| Compound | Space group | Functional | Result |
|---|---|---|---|
| TaRhIr2 | P4/mmm | ML-r²SCAN | imaginary part of the interband dielectric function at 0.5 eV 13.3 |
| PSe2 | P21 | ML-r2SCAN+rVV10 shifted to the HSE06 gap | birefringence (λ = 589 nm) 0.64 |
| LaIr4Ni6 | I-42m | ML-r²SCAN | lowest bulk plasmon energy 15.7 eV |
| AlW3Au9N24 | P21/m | ML-r²SCAN | net magnetization 0.000 μB/atom |